Machine-learning estimates, not calculations

## TaRu(110) [P4/mmm] grown on Tc(101̄0) [P6₃/mmc]
ML-predicted r2SCAN+rVV10 results
work of separation: 5.21 J/m²

## PaIr₃(100) [Pm3̄m] grown on TmMg(100) [Pm3̄m]
ML-predicted r2SCAN+rVV10 results
work of separation: 4.7 J/m²